README: all listed values are machine-learned estimates of what the stated method would give and should not be cited as calculations or measurements. Some random noise has been added.

[ML-predicted hybrid DFT (HSE06)] The capture energy (drop in energy on adding one neutral interstitial to the neutral cluster) for the copper interstitial added to a vacant site bordered by four C in substitutional positions in diamond-cubic Ge (Fd-3m) is 2.92 eV.
Using ML-predicted hybrid DFT (HSE06), we find that the E_b for neutral defects (positive = bound) for the Pd interstitial adjacent to substitutional Ti in diamond-cubic germanium is 1.47 eV.
The ML-predicted hybrid DFT (HSE06) data give the complex binding energy (energy cost of separating the pair) for neutral pair from neutral constituents for the Nb_i-P_Si associate in zinc-blende SiGe (atomically ordered alloy) as 0.85 eV.
What does ML-predicted hybrid DFT (HSE06) give for the neutral-interstitial binding energy of the dopant-decorated vacancy Ge2V in Si with an extra copper atom between lattice sites attached? 3.8 eV.
Q: What is the ML-predicted hybrid DFT (HSE06) total binding energy (neutral cluster relative to all its separate neutral parts, positive if bound) for a vacant site bordered by one C and three N in substitutional positions in α-germanium? A: 5.45 eV.
This section concerns a Ti–Sc defect pair (Ti_Si–Sc_i) in diamond cubic Si, whose pairing energy (neutral pair from neutral constituents, positive = bound) in ML-predicted hybrid DFT (HSE06) is 1.70 eV.
The ML-predicted hybrid DFT (HSE06) result for the binding energy (positive if they attract) (between neutral defects) of a chlorine–zirconium defect pair (Cl_Si–Zr_i) in Si-I is 2.46 eV.
The ML-predicted hybrid DFT (HSE06) binding energy of the complex for neutral defects (energy released on pairing) for Be on Si's site next to interstitial Co in diamond cubic Si (Fd-3m) is about 2.2 eV.
At the ML-predicted hybrid DFT (HSE06) level, the E<sub>b</sub> for neutral pair from neutral constituents (> 0 is attractive) for the (H<sub>Si</sub> + Li<sub>Si</sub>) complex in diamond cubic silicon is 2.09 eV.
With ML-predicted hybrid DFT (HSE06), the E_bind (neutral defects, > 0 is attractive) for a Ba–Al defect pair (Ba_Ge–Al_i) in diamond-cubic Ge (Fd-3m) is 2.8 eV.
Applied to the complex formed by carbon at a substitutional site and a platinum interstitial in silicon, ML-predicted hybrid DFT (HSE06) gives the pairing energy (neutral pair from neutral constituents, isolated defects minus complex) as 0.45 eV.
For the complex formed when one chromium atom in an interstitial position joins a single Se2V defect in Si, ML-predicted hybrid DFT (HSE06) gives the interstitial detachment energy (cost of moving the added interstitial far from the cluster, all species neutral) as about 1.8 eV.
